Estimates, from a fitted model

For each compound: ML-estimated formation enthalpy [eV per atom]; ML-estimated average atomic volume [Å³]; ML-estimated shear modulus [GPa]; ML-estimated total thermal conductivity [W/(m K)]; ML-estimated bulk modulus [GPa]
Fe2Os3 = 0.05 13.05 200 51 316
Rb2LiLaCl6 = -2.5 29.3 10 0.76 20.6
Sn3Co = -0.11 20.8 45 14.2 89
HfTa2 = -0.05 19.73 44 18.7 147
I0.94Cl0.06N0.94 = 0.50 28.0 5.8 1.75 11.1
Er5Si3 = -0.8 23.2 56 2.99 79
Nb3S2 = -0.9 17.07 71 7.2 156
V22Cu4Ru3 = -0.14 13.52 90 11.4 199
RbAgSe = -0.79 28.4 14 0.88 28.1
Ce3Zn11 = -0.34 19.47 33 16.5 67
RbBa6CoBi4O14 = -2.1 19.12 26 0.93 56
YHoTa3BrO10 = -3.3 13.84 67 1.54 127
AsO3 = -1.2 12.95 43 12.9 51
Sm3Si2Se8Br = -1.5 25.4 23 0.68 46.8
Nb7Pt = -0.22 17.56 70 19.4 209
Zn0.63Cd0.37O = -1.6 13.20 34 12.0 128
Hf2FeCo = -0.40 15.69 68 24.3 157
Cs3N = -0.11 43.8 3.8 0.77 10.3
MgAg0.8Rh0.2 = -0.26 17.63 29 84 75
Fe1.03Si1.97O4 = -2.6 10.88 60 4.11 114
NbFe4Cl3O7 = -1.8 15.77 27 3.42 54
AlTaGe = -0.37 16.03 80 13.5 154
AgTi1.49Fe0.51S4 = -1.0 18.94 28 0.80 75
PmRh3 = -0.52 17.16 51 18.9 154